A fitted model's guesses for possibly hypothetical materials (not first-principles results):

crystal; symmetry; method; bulk elastic modulus [GPa]
Ba₅GeN₂; P6̄2c; ML-r²SCAN; 28.1